Output of a DFT surrogate for real and hypothetical materials.

Compound, Functional, Remark, Result
amorphous Si80Ta10Sc10 oxynitride with 20% N, ML-r2SCAN meta-GGA, a learned potential made the glass, estimated electronic gap counting tail states 3.03 eV
amorphous Se50Ta33Ti17 oxynitride with 25% N, ML-r2SCAN meta-GGA, a learned potential made the glass, estimated electronic gap counting tail states 2.20 eV
amorphous S63Mg37 oxide, ML-r2SCAN meta-GGA, a learned potential made the glass, estimated electronic gap counting tail states 4.31 eV
silicon tantalum aluminum oxide glass (Si0.58Ta0.36Al0.06O2.15), ML-HSE06 hybrid DFT, a learned potential made the glass, estimated electronic gap counting tail states 5.07 eV
silicon yttrium titanium oxide glass (Si0.54Y0.35Ti0.11O1.825), ML-HSE06 hybrid DFT, a learned potential made the glass, estimated electronic gap counting tail states 4.74 eV
yttrium silicon aluminum oxide glass (Y0.38Si0.35Al0.27O1.675), ML-r2SCAN meta-GGA, a learned potential made the glass, estimated electronic gap counting tail states 4.55 eV
"S-Se-Si-Ga glass (30 at.% Se, 18 at.% Si and 12 at.% Ga, balance S)", ML-HSE06 hybrid DFT, a learned potential made the glass, estimated bandgap energy with band tails omitted 2.84 eV
amorphous Al45Sb43Sc12 oxide, ML-HSE06 hybrid DFT, a learned potential made the glass, estimated electronic gap counting tail states 4.18 eV
amorphous Y35Si30Al30Ti5 oxynitride with 30% N, ML-HSE06 hybrid DFT, a learned potential made the glass, estimated electronic gap counting tail states 3.87 eV
"S-Ga-Sb-Si glass (17 at.% Ga, 16 at.% Sb and 4 at.% Si, balance S)", ML-HSE06 hybrid DFT, a learned potential made the glass, estimated bandgap energy with band tails omitted 2.50 eV
Ge25.9Al7.5La4.1O48.7N13.7 glass, ML-HSE06 hybrid DFT, a learned potential made the glass, estimated electronic gap counting tail states 3.93 eV
"Te-Se-As glass (33 at.% Se and 14 at.% As, balance Te)", ML-r2SCAN+D3, a learned potential made the glass, estimated bandgap energy with band tails omitted 1.05 eV
"Se-As-Ge-Sb glass (15 at.% As, 9 at.% Ge and 6 at.% Sb, balance Se)", ML-HSE06 hybrid DFT, a learned potential made the glass, estimated bandgap energy with band tails omitted 2.17 eV
"S-Ga-Ge glass (12 at.% Ga and 7 at.% Ge, balance S)", ML-r2SCAN+D3, a learned potential made the glass, estimated bandgap energy with band tails omitted 1.86 eV
amorphous Ta55Sb45 oxide, ML-r2SCAN meta-GGA, a learned potential made the glass, estimated electronic gap counting tail states 3.22 eV
amorphous Ga29As12Te59, ML-r2SCAN+D3, a learned potential made the glass, estimated bandgap energy with band tails omitted 1.17 eV